Compound & Symmetry & System & Method & Formation energy [eV] \\
\hline
Fe5Zn2Ga & I4/mmm & neutral Ga vacancy, Ga-rich & ML-DFT-r2SCAN & 2.37 \\
hexagonal tungsten titanium selenide WTi$_{3}$Se$_{8}$ & P$\bar{6}$m2 & V$_{Ti}^{×}$ center, μ_Ti at the Ti-rich limit & ML-r2SCAN+rVV10 & 5.43 \\
tetragonal hafnium scandium titanium nitride HfSc$_{2}$TiN$_{2}$ & P4mm & V$_{N}^{×}$ center, μ_N at the N-rich limit & ML-DFT-r2SCAN & 4.57 \\
hexagonal hafnium aluminum boride HfAlB$_{4}$ & P6/mmm & V$_{Al}^{×}$ center, μ_Al at the Al-rich limit & ML-DFT-r2SCAN & -0.25 \\